Machine-learning estimates (not calculations):

According to ML-r2SCAN+rVV10, amorphous SiBaCaTiOxNy (Si:Ba:Ca:Ti = 49:24:14:13, O:N = 82:18) (remark: a learned potential made the glass) has a Young's modulus of 72 GPa.
According to ML-r2SCAN+rVV10, amorphous Zr0.52Ca0.48O1.52 (remark: a learned potential made the glass) has a Young's modulus of 101 GPa.